Estimates from a network trained on simulations for real and hypothetical materials (not calculations).

With ML-DFT-r2SCAN, we obtain for thulium platinum germanide (Tm$_4$Pt$_7$Ge$_6$) (space group Im$\bar{3}$m) a C$_{abs}$/V of a small sphere in water (400–700 nm) of 12.8 μm²/μm³.
With ML-r2SCAN+rVV10, we obtain for TbTe (space group Fm-3m) a C$_{abs}$/V of a small sphere in water (400–700 nm) of 30.6 μm²/μm³.
Calculations on Ta3InB2 (space group P63/mmc) with ML-DFT-r2SCAN yield a C$_{abs}$/V of a small sphere in water (400–700 nm) of 11.6 μm²/μm³.
With ML-DFT-r2SCAN, we obtain for the Sc-Pd-Zn-Al compound ScPd$_2$ZnAl$_2$ (space group P$\bar{3}$m1) a C$_{abs}$/V of a small sphere in water (400–700 nm) of 22.7 μm²/μm³.
With ML-r2SCAN+rVV10, we obtain for hafnium niobium telluride (HfNbTe$_4$) (space group P2/m) a C$_{abs}$/V of a small sphere in water (400–700 nm) of 15.4 μm²/μm³.
With ML-DFT-r2SCAN, we obtain for the Cd-In-Ga compound Cd$_3$In$_2$Ga (space group I4/mmm) a C$_{abs}$/V of a small sphere in water (400–700 nm) of 5.00 μm²/μm³.
Calculations on zirconium tin gallium antimonide (Zr$_4$SnGa$_2$Sb) (space group P$\bar{6}$m2) with ML-DFT-r2SCAN yield a C$_{abs}$/V of a small sphere in water (400–700 nm) of 13.7 μm²/μm³.
Calculations on IrTa2O7 (space group C2/c) with ML-r2SCAN+rVV10 yield a C$_{abs}$/V of a small sphere in water (400–700 nm) of 5.11 μm²/μm³.
Calculations on Mg2Pt4AlSn3 (space group P-4m2) with ML-DFT-r2SCAN yield a C$_{abs}$/V of a small sphere in water (400–700 nm) of 22.7 μm²/μm³.
With ML-DFT-r2SCAN, we obtain for NiSSeTi (space group R3m) a C$_{abs}$/V of a small sphere in water (400–700 nm) of 15.7 μm²/μm³.
Calculations on molybdenum chromium carbide (MoCr$_{47}$C$_{48}$) (space group P$\bar{6}$2m) with ML-DFT-r2SCAN yield a C$_{abs}$/V of a small sphere in water (400–700 nm) of 9.1 μm²/μm³.
Calculations on Ag$_4$Al$_8$Sc$_4$TiY$_2$ (space group Immm) with ML-DFT-r2SCAN yield a C$_{abs}$/V of a small sphere in water (400–700 nm) of 17.1 μm²/μm³.
Calculations on the Y-Cu-Zn-Al compound YCuZnAl (space group F$\bar{4}$3m) with ML-DFT-r2SCAN yield a C$_{abs}$/V of a small sphere in water (400–700 nm) of 13.4 μm²/μm³.
With ML-DFT-r2SCAN, we obtain for the Sr-Au-Zn-Ga compound Sr$_2$Au$_4$Zn$_3$Ga (space group P$\bar{4}$m2) a C$_{abs}$/V of a small sphere in water (400–700 nm) of 21.4 μm²/μm³.
Calculations on CsB5W5C11 (space group Cmm2) with ML-DFT-r2SCAN yield a C$_{abs}$/V of a small sphere in water (400–700 nm) of 9.1 μm²/μm³.
With ML-DFT-r2SCAN, we obtain for calcium cobalt palladium carbide (Ca$_4$Co$_2$PdC$_5$) (space group C2/m) a C$_{abs}$/V of a small sphere in water (400–700 nm) of 16.5 μm²/μm³.
Calculations on As$_{21}$Bi$_8$Sc$_{18}$Te$_5$ (space group C2/m) with ML-r2SCAN+rVV10 yield a C$_{abs}$/V of a small sphere in water (400–700 nm) of 10.4 μm²/μm³.
With ML-DFT-r2SCAN, we obtain for magnesium palladium antimonide (Mg$_2$Pd$_3$Sb$_4$) (space group I4/mmm) a C$_{abs}$/V of a small sphere in water (400–700 nm) of 20.5 μm²/μm³.
Calculations on iron gold arsenide (Fe$_2$AuAs) (space group F$\bar{4}$3m) with ML-DFT-r2SCAN yield a C$_{abs}$/V of a small sphere in water (400–700 nm) of 15.0 μm²/μm³.
With ML-DFT-r2SCAN, we obtain for the Rh-Pd-Au compound Rh$_6$PdAu (space group Pm$\bar{3}$) a C$_{abs}$/V of a small sphere in water (400–700 nm) of 8.38 μm²/μm³.
With ML-DFT-r2SCAN, we obtain for barium calcium palladium germanide (BaCaPd$_4$Ge$_2$) (space group P$\bar{6}$m2) a C$_{abs}$/V of a small sphere in water (400–700 nm) of 32.8 μm²/μm³.
Calculations on the Mg-Pd-Zn compound MgPd$_3$Zn$_2$ (space group Cmmm) with ML-DFT-r2SCAN yield a C$_{abs}$/V of a small sphere in water (400–700 nm) of 25.5 μm²/μm³.
With ML-r2SCAN+rVV10, we obtain for yttrium bismuth sulfide (Y$_5$Bi$_4$S) (space group I4/m) a C$_{abs}$/V of a small sphere in water (400–700 nm) of 11.5 μm²/μm³.
Calculations on the Al-In-Sn compound Al$_2$InSn$_2$ (space group Pmmn) with ML-DFT-r2SCAN yield a C$_{abs}$/V of a small sphere in water (400–700 nm) of 4.59 μm²/μm³.